Machine-learning estimates, not calculations

* film of Pm-3m ScAl3(110) on Fm-3m Ir(110): ML-predicted r2SCAN+rVV10 work of separation 5.18 J/m²
* film of P6_3/mmc Zr2InN(0001) on Fm-3m LaH2(111): ML-predicted r2SCAN+rVV10 work of separation 1.91 J/m²
* film of Fd-3m LiGa(100) on R-3m PtCoO2(11-20): ML-predicted r2SCAN+rVV10 work of separation 2.73 J/m²
* film of P2_1/c MoO2(010) on P6/mmm YB2(10-11): ML-predicted r2SCAN+rVV10 work of separation 2.47 J/m²
* film of I4/mmm VNi3(001) on R-3m BaSiF6(11-20): ML-predicted r2SCAN+rVV10 (remark: this method failed a lab check: work of separation) work of separation 0.59 J/m²
* film of I4_1/amd Mo2N(001) on P6_3/mmc CrSb(10-10): ML-predicted r2SCAN+rVV10 work of separation 2.33 J/m²
* film of Pnma SrNbO3(010) on Pnma LaAsTe(001): ML-predicted r2SCAN+rVV10 (remark: this method failed a lab check: work of separation) work of separation 1.46 J/m²
* P-3m1 ZrTe2(0001) on Pm-3m Cu3Au(111): ML-predicted r2SCAN+rVV10 work of separation 0.97 J/m²
* Pm-3m Pd3Sn(110) on Pm-3m MgPd(111): ML-predicted r2SCAN+rVV10 work of separation 3.23 J/m²
* film of Fm-3m Ni(110) on Pnma ThSe2(101): ML-predicted r2SCAN+rVV10 (remark: this method failed a lab check: work of separation) work of separation 2.31 J/m²
* film of P6_3/mmc Er(10-10) on Pm-3m TbMg(110): ML-predicted r2SCAN+rVV10 work of separation 1.97 J/m²
* film of Fm-3m Rh(111) on I4/mmm Pt2Si(101): ML-predicted r2SCAN+rVV10 work of separation 3.42 J/m²